Fe3Ga2Si4 in Cmcm, Ga_Si + Si_Ga antisite pair, charge: 0
functional: ML-r2SCAN
formation energy of a pair of neighbouring anti-site defects: 0.1 eV

AgGeP3Sn in Cm, P on the Sn site
functional: ML-HSE06
remark: further charges may be stable
(1-/0) CTL above the VBM: 0.1 eV

ZnMg4O8 in Cm
functional: ML-r2SCAN+U and HSE06
low-frequency dielectric constant: 8

amorphous Se48Ti26Zr20Nb6 oxide
functional: ML-r2SCAN
remark: a learned potential made the glass
ε_s: 15

Ba6Hf9Ge3N7 in P4/mmm, (104) surface
functional: ML-r2SCAN
DFT-r2SCAN CO adsorption energy: -2.7 eV

β-Al1.5In0.5O3/β-Ga2O3 on β-Al0.25In0.25Ga1.5O3(−201)
functional: an ML model of a dielectric-dependent hybrid+SOC
remark: this method failed a lab check
valence band offset (β-Al1.5In0.5O3 relative to β-Ga2O3): -0.1 eV

As2BaO8V (20-1) surface in C2/m, from the bulk band edges
functional: ML-r2SCAN+U
ionization potential (IP): 7.0 eV

amorphous Hf0.86Zr0.14O1.33N0.44
functional: ML-r2SCAN+rVV10
remark: a learned potential made the glass
modulus of elasticity: 159 GPa

U2MnF5·H2O (110) surface in Cmcm, from the bulk band edges
functional: ML-HSE06
ionization potential (IP): 4.2 eV

PtTe2/single-layer TiS3 contact
functional: ML-r2SCAN+rVV10
W_ad (unrelaxed): 0.3 J m-2

I4/mmm MoSi2(001) on I-4 BAsO4(100)
functional: ML-r2SCAN+rVV10 with HSE06 band edges
remark: this method failed a lab check
electron barrier height: 1.2 eV

CoO6Ta2 in P321
functional: ML-r2SCAN+U
shear modulus of elasticity: 97 GPa

F3K2NbO2 in P21212
functional: ML-r2SCAN
shear modulus of elasticity: 22 GPa

Cr(110) on MoN(10−10) (δ-MoN structure)
functional: ML-r2SCAN+rVV10
remark: this method failed a lab check
reversible work per unit area to separate the interface into two free surfaces: 3.7 J m-2

BSc3Sn in Pm-3m
functional: ML-r2SCAN
direction-averaged coefficient of linear thermal expansion (CLTE) at 300 K: 9 ppm/K

Zr3Ni2Sn3 in Cmcm
functional: ML-r2SCAN
ΔE_f: -0.5 eV per atom

P2ThTl2Zr (10-10) surface in P-3m1
functional: ML-r2SCAN
workfunction: 3.7 eV

Al3Li4LuSe2Te6 in P-1
functional: ML-r2SCAN
predicted bandgap energy: 2.5 eV

Au4Ca4Pd3PtSr4 in P6/mmm
functional: ML-r2SCAN
plasma frequency ω_p: 3.0 eV

amorphous S55Ga45
functional: ML-r2SCAN+rVV10
remark: a learned potential made the glass
ρ: 3.7 g/cm³

MnOTi (10-17) surface in R-3m
functional: ML-r2SCAN
surface formation energy: 1.4 J m-2

amorphous Se47As28Te18Ge7
functional: an ML model of a learned potential
ρ: 4.5 g/cm³

Be4Cu4Hf2Rh in Fddd
functional: ML-r2SCAN
ΔE_f: -0.3 eV per atom

Hg11Mg6Se19Te2 in Cm
functional: ML-r2SCAN
hole effective mass: 1.2 m0

C28H24N6NiO4S4 in P-1
functional: ML-r2SCAN+rVV10
ΔE_f: -0.1 eV per atom

amorphous Se56Sb25As19
functional: ML-r2SCAN+rVV10
remark: a learned potential made the glass
ρ: 4.9 g/cm³

Hg0.375Cd0.625S0.5625Te0.4375/Hg0.4375Mg0.5625S0.1875Se0.8125 heterojunction, (001) orientation, at the in-plane lattice constant of InP
functional: ML-HSE06+SOC
remark: this method failed a lab check
valence band offset (Hg0.375Cd0.625S0.5625Te0.4375 relative to Hg0.4375Mg0.5625S0.1875Se0.8125): 0.8 eV

AgIn5Se8 (001) [P-42m]/InGaSb2 (112) [P-4m2] [zincblende (110)], fit 2
functional: ML-r2SCAN+rVV10 with HSE06 band edges
valence band offset (AgIn5Se8 relative to InGaSb2): -1.1 eV

C (100) [Fd-3m] with a RbSmSe2 (10-11) [R-3m] overlayer, fit 4
functional: ML-r2SCAN+rVV10
remark: this method failed a lab check
work per unit area to separate the interface into two free surfaces: 1.0 J m-2

Co (10-10)/single-layer TiS3 contact
functional: ML-r2SCAN+rVV10 with HSE06 band edges
remark: this method failed a lab check
electron barrier height: 0.1 eV

Si15C12N4 in I-43m
functional: ML-r2SCAN
predicted bandgap energy: 2.1 eV

BrGaTe in Pnnm
functional: ML-r2SCAN+rVV10
effective mass of electrons: 0.5 m0